Estimated by a model fitted to DFT

compound, symmetry, case, method, result
tetragonal SrTiO3, -, "missing Sr atom next to an extra, interstitial Cr atom", surrogate HSE06, energy released by the reaction v_Sr(-2) + Cr_i(+1) → v_Sr–Cr_i(-1) 1 eV
CaF2, Fm-3m, interstitial F next to interstitial Li, surrogate HSE06, binding energy (positive if they attract) (F_i(0) + Li_i(+1) → F_i–Li_i(+1)) 0.17 eV